{"compound": "non-crystalline As10Sb7Te45Se38 (at.%)", "method": "ML-r2SCAN+D3", "remark": "a learned potential made the glass", "predicted electronic band gap ignoring tail states [eV]": 1.06}